Surrogate-model predictions

Fm-3m ThO2(110) on Pnma CaSnO3(100) by estimated r2SCAN+rVV10 -> separation work 1.5 J m⁻²
hexagonal C(0001)/rhombohedral CdCN2(11-20) by estimated r2SCAN+rVV10 (remark: this method failed a lab check: work of separation) -> separation work 0.4 J m⁻²